ML estimates (not first-principles results).

When the lithium chloride (110)–iridium(111) interface is calculated with ML-r2SCAN+rVV10 with HSE06 band edges, the n-type barrier height is 4.38 eV. We ran ML-r2SCAN+rVV10 on La8As3Se4 (#12) and found that its predicted bandgap is 0.00 eV. We ran ML-r2SCAN+rVV10 with HSE06 band edges on antiperovskite Sr3BiN(100)/cubic barium stannate (100) and found that its valence band step from the substrate to the film is 3.25 eV. We ran ML-PBEsol+U on CaCu3SnMo2O10 (P21) and found that its optical dielectric constant is 8.6.